# ML estimates for real and hypothetical materials

Sr11Ni2Bi4Sb2 (Pnma) by ML-HSE06 -> estimated bandgap energy 0.8 eV
Dy(HCS₂)₃ (No. 160) by ML-HSE06 (remark: 4f levels left out) -> estimated bandgap energy 3.4 eV
CdPb₂S₆U (No. 146), (213̄1) face, from the bulk band edges by ML-r2SCAN+rVV10 -> VBM depth below vacuum 5.8 eV
P63/m Si3N4(11-20) on Amm2 La4O4Se3(110) by ML-r2SCAN+rVV10 with HSE06 band edges -> valence band lineup (film measured from the substrate) -1.0 eV
Cl₆InK₂Ti (No. 2) by ML-r2SCAN+U+rVV10 -> estimated bandgap energy 1.6 eV
Re on 3C-SiC(001) by ML-r2SCAN -> interface energy 2.2 J/m²
Co3IrN (Pm-3m), neutral N vacancy, N-rich by ML-r2SCAN -> defect formation enthalpy ΔH_f 0.4 eV
FeO₆PuTl (No. 15) by ML-r2SCAN+U -> direction-averaged coefficient of linear thermal expansion (CLTE) at 300 K 7 ppm/K